Estimates for ideal, clean interfaces

orthorhombic BaSiN₂(010) on top of cubic GaP(110); ML-predicted r2SCAN+rVV10; work of separation W_sep 0.5 J/m²
cubic SmRh(111) on top of orthorhombic ScAlN₂(010) [wurtzite (10-10)]; ML-predicted r2SCAN+rVV10 (remark: this method failed a lab check: work of separation); work of separation W_sep 2.5 J/m²
AgMg(110) on NbC(001) (rock salt structure); ML-predicted r2SCAN+rVV10 (remark: this method has passed no lab check, and failed one on pairs that react); work of separation W_sep 1.6 J/m²
Cr(110) in contact with B-terminated W₂B(001) (CuAl2 type); ML-predicted r2SCAN+rVV10 (remark: this method has passed no lab check, and failed one on pairs that react); work of separation W_sep 5 J/m²